Estimates from a network trained on simulations for known or invented materials (not calculations).

## trigonal F9I3K3Ni2Rb (#143)
ML-r²SCAN results
lead of parallel spins over the best other order: -5 meV per magnetic atom

## trigonal F9HgMn (#147)
ML-r2SCAN+rVV10 results
lead of parallel spins over the best other order: 0 meV per magnetic atom

## orthorhombic Pt5V (#65)
ML-r2SCAN+rVV10 results
lead of parallel spins over the best other order: -1 meV per magnetic atom

## Hf3Ni2Bi3F24 (P21)
ML-r²SCAN results
lead of parallel spins over the best other order: -2 meV per magnetic atom